A fitted model's guesses for real and hypothetical materials (not calculations)

1. Zn<sub>4</sub>Cu<sub>2</sub>Pt [I4/mmm, tetragonal]: ML-r2SCAN width of hyperbolic range 0.00 eV
2. Fe<sub>3</sub>RuSrCa [Fmmm, orthorhombic]: ML-r2SCAN width of hyperbolic range 0.00 eV
3. Mn2CrSb [P4/nmm]: ML-r2SCAN width of hyperbolic range 0.00 eV
4. VGa10Ni2Sn6 [P4/mmm]: ML-r2SCAN width of hyperbolic range 0.00 eV
5. PtRh<sub>3</sub>Mg<sub>4</sub> [R-3m, rhombohedral]: ML-r2SCAN width of hyperbolic range 0.00 eV
6. TiZn<sub>3</sub>Cu<sub>4</sub>Y<sub>2</sub> [P-4m2, tetragonal]: ML-r2SCAN width of hyperbolic range 0.00 eV
7. Y<sub>3</sub>Ge<sub>7</sub>Rh<sub>6</sub> [Fmmm, orthorhombic]: ML-r2SCAN width of hyperbolic range 0.00 eV
8. TiGa9Ge3 [P4/mmm]: ML-r2SCAN width of hyperbolic range 0.00 eV
9. HfTa8Zn3Ga16 [I4/mmm]: ML-r2SCAN width of hyperbolic range 0.00 eV
10. Sn<sub>4</sub>Fe<sub>3</sub>MgLa<sub>2</sub> [P-4m2, tetragonal]: ML-r2SCAN width of hyperbolic range 0.00 eV
11. Y6BiAs2P3 [C2/m]: ML-r2SCAN+rVV10 width of hyperbolic range 0.00 eV
12. Ni<sub>2</sub>Sr<sub>2</sub>P [P4/mbm, tetragonal]: ML-r2SCAN+rVV10 width of hyperbolic range 0.08 eV
13. CdPt<sub>2</sub>Ca<sub>2</sub> [Immm, orthorhombic]: ML-r2SCAN width of hyperbolic range 0.00 eV
14. V<sub>4</sub>Ag<sub>3</sub>Ca [R-3m, rhombohedral]: ML-r2SCAN width of hyperbolic range 0.00 eV
15. Cu5IrMg2 [P4/mmm]: ML-r2SCAN width of hyperbolic range 0.00 eV
16. Sn<sub>6</sub>Cr<sub>4</sub>Y [Pbam, orthorhombic]: ML-r2SCAN width of hyperbolic range 0.00 eV
17. Ir<sub>2</sub>MoO<sub>6</sub>F<sub>3</sub> [Cc, monoclinic]: ML-r2SCAN width of hyperbolic range 0.14 eV
18. Pt<sub>15</sub>InHf<sub>2</sub> [R-3m, rhombohedral]: ML-r2SCAN width of hyperbolic range 0.00 eV
19. CuPd<sub>4</sub>Co [P4/mmm, tetragonal]: ML-r2SCAN width of hyperbolic range 0.00 eV
20. Sr2Pt3SnNi4 [P-4m2]: ML-r2SCAN width of hyperbolic range 0.00 eV
21. Pt<sub>4</sub>Ag<sub>4</sub>Ga<sub>2</sub>In<sub>3</sub>Ca<sub>8</sub>Sr<sub>3</sub> [I4/mmm, tetragonal]: ML-r2SCAN width of hyperbolic range 0.00 eV
22. Au<sub>4</sub>Y<sub>4</sub>Ba<sub>3</sub> [Immm, orthorhombic]: ML-r2SCAN width of hyperbolic range 0.00 eV
23. AlCu<sub>4</sub>C<sub>2</sub>Se [Pmm2, orthorhombic]: ML-r2SCAN width of hyperbolic range 0.36 eV
24. VNb<sub>9</sub>Ta<sub>2</sub>C<sub>4</sub> [P3m1, trigonal]: ML-r2SCAN width of hyperbolic range 0.00 eV